- Ba₃Nb₂O₈ (R3̄m): ML-DFT (r2SCAN) hole mass 4 m_e
- bixbyite dysprosium(III) oxide: ML-DFT (r2SCAN) static dielectric constant 13